Estimates, from a fitted model

# ML-estimated average volume per atom [Å^3]; ML-estimated formation enthalpy [eV/atom]
Pu3As, 24.1, -0.78
At2Br, 40.5, -0.11
Li0.08Cs1.92UO4, 20.3, -2.9
UNi3O8, 10.90, -1.7
RbThAgSe3, 29.7, -1.5
Li4CdU3O12 (space group #229), 12.46, -2.8
Cs6Po2WBr18, 36.5, -1.3
U5Ir4, 20.7, -0.59
Ca2UZnSi2O10, 13.06, -3.1
NaUO2(AsO4), 15.06, -2.4
Rb2U3Si0.1Te1.9O14, 17.76, -2.6
UCoPO, 14.32, -1.9
Pu2SF2, 18.35, -3.1
Ag4UI2O4 (space group #33), 20.6, -1.3